Compound & Symmetry & Case & Functional & VBM depth below vacuum [eV] \\
\hline
CoMoWO$_{6}$ (cobalt molybdenum tungsten oxide) & P2$_{1}$2$_{1}$2, orthorhombic & (001) surface, from the bulk band edges & ML-DFT-HSE06 & 7.6 \\
MgSnSb2 & I-42d & (110) surface, from the bulk band edges & ML-r²SCAN+rVV10 & 4.9 \\
AgSiTeO$_{6}$ & C2/c, monoclinic & (010) surface, from the bulk band edges & ML-DFT-HSE06 & 8.0 \\
MgZnCuF6 & P-31c & (11-20) surface, from the bulk band edges & ML-DFT-HSE06 & 9.3 \\
Ta2Fe3AlSb & R3m & (10-11) surface, from the bulk band edges & ML-DFT-HSE06 & 4.6 \\
LaHfTaO$_{6}$ (lanthanum hafnium tantalum oxide) & P$\bar{3}$1c, trigonal & (2$\bar{1}$$\bar{1}$2) surface, from the bulk band edges & ML-DFT-HSE06 & 8.1 \\
HfS$_{3}$ (hafnium sulfide) & P2$_{1}$/m, monoclinic & (001) surface, from the bulk band edges & ML-DFT-HSE06 & 6.6 \\
Ga14Si8Ge4Te13 & I-42d & (001) surface, from the bulk band edges & ML-DFT-HSE06 & 4.9 \\